| crystal | symmetry | method | remark | result |
|---|---|---|---|---|
| orthorhombic Ni$_3$Zn$_2$Sr$_5$O$_{10}$ | Immm, no. 71 | ML-r²SCAN | - | electron effective mass m* 0.7 m_e |
| rhombohedral OsCe$_3$Cs$_3$S$_8$ | R-3m, no. 166 | ML-r2SCAN+rVV10 | - | ΔE$_f$ -1.7 eV atom⁻¹ |
| Fd-3m LaNi$_2$ (100) on a Pm-3m K$_3$OI (110) substrate | - | ML-r2SCAN+rVV10 | this method failed a lab check | work of separation (WoS) 1.0 J m-2 |
| CuGaGe2As4 | I-4 | ML-r2SCAN+rVV10 | - | modulus of elasticity in shear 46 GPa |